Ge (001) with an IrO₂ overlayer
functional: ML-r²SCAN
interfacial energy: -1.27 J/m^2

a-HfO₂ with a largely disordered La₃Ir metal gate, with 4.5 O/nm² at the interface
functional: ML-r²SCAN
remark: a learned potential made the glass
work of separation W_sep without relaxation: 3.62 J/m^2

a-Hf₅₆N₃₆O₈ (mass density 2.788 g cm⁻³)
functional: ML-r²SCAN
remark: a learned potential made the glass
static dielectric constant ε_0: 17.7

a-HfSiS₄/MoS₂ monolayer
functional: ML-r2SCAN with hybrid band edges
remark: a learned potential made the glass; this method failed a lab check
conduction band offset (insulator relative to the semiconductor): 1.41 eV

Sb(0001) on CaMoO4(001) (scheelite structure)
functional: ML-r2SCAN+rVV10 with HSE06 band edges
electron injection barrier: 0.79 eV

Sr₄Np₃UO₁₆ (P4̄2m, tetragonal)
functional: ML-r²SCAN
remark: without LO-TO splitting
highest phonon wavenumber at q = 0 (without LO–TO splitting): 757 cm⁻¹

InAlAs (In fraction 0.4375)/AlGaAs (Al fraction 0.9375) on In₀.₃₇₅Ga₀.₆₂₅As(001)
functional: ML-HSE06+SOC
remark: this method failed a lab check
E_v(first layer) - E_v(second layer): 0.12 eV

scheelite-type SrMoO₄ (112) covered by Ru (0001)
functional: ML-r2SCAN+rVV10 with HSE06 band edges
electron injection barrier: 1.07 eV

CaCdPb₂F₁₂ (P1̄, triclinic)
functional: ML-r²SCAN
effective mass of a hole (m*_h): 10.9 m₀

Na4SrBeSi2Se8 (I-4)
functional: ML-r²SCAN
shear modulus of elasticity: 12.6 GPa

cubic Pt (111) contact on orthorhombic AlGaN₂ (100) [wurtzite (11-20)]
functional: ML-r2SCAN+rVV10 with HSE06 band edges
remark: this method failed a lab check
electron injection barrier: 2.29 eV

Si0.03125Ge0.96875/Al0.125Ga0.875Sb on Si0.5Ge0.5(001)
functional: ML-HSE06+SOC
remark: this method failed a lab check
E_v(first layer) - E_v(second layer): -0.46 eV